crystal & symmetry & system & functional & surface energy γ [J m⁻²] \\
\hline
YFe11Si & P4/nmm & (001) surface & ML-DFT (r2SCAN) & 1.8 \\
GeBi4Te7(0001) surface & P-3m1, trigonal & - & ML-r2SCAN+D4 & 0.1 \\
LaCu6Cr6(103) surface & Immm, orthorhombic & - & ML-DFT (r2SCAN) & 1.6 \\
Mo2Ru4ZnSn(111) surface & P4/mmm, tetragonal & - & ML-DFT (r2SCAN) & 2.2 \\
K2Th2Se5(010) surface & Cmce, orthorhombic & - & ML-r2SCAN+rVV10 & 0.4 \\
TlCeCuS3 & Cmcm & (101) surface & ML-r2SCAN+rVV10 & 0.5 \\
K3NaMg2Bi2O(001) surface & Immm, orthorhombic & - & ML-DFT (r2SCAN) & 0.2 \\
PdCuZn2In2(111) surface & I-42d, tetragonal & - & ML-r2SCAN+rVV10 & 1.2 \\